Estimates, from a fitted model

For each compound: ML-estimated bandgap [eV]; ML-estimated tensile modulus [GPa]
Sm4Co2O9: 2.17, 163
As0.6P0.4: 0.21, 57
CuNa2N4O12: 3.04, 26.1
Rb1.88K0.12B10H6O19 (space group P-1, triclinic): 6.22, 45.4
Li2Cd1.2Ba1.8Se4O12: 4.74, 55
Ta4YCe3H3O16: 2.47, 156
magnesium tin phosphide MgSnP2: 1.92, 74
Rb3Dy2S9Bi3: 1.58, 56